Surrogate-model predictions for known or invented materials (not calculations):

At the ML-r²SCAN level, SnFe2Li2K4S8 (Pca21) shows a ΔE to next VB (same spin) of 0.000 eV.

According to ML-r2SCAN + spin-orbit coupling, C10H9IO4Se (P-1) has an α (VB spin splitting) of 0.0000 eV Å.

According to ML-r²SCAN, Sc3PSe2 (P-6m2) has an average speed of sound of 4.04 km/s.

According to ML-r²SCAN, Mo2Cu9Zn8Ti4 (P1) has a Debye temperature (Θ_D) of 377 K.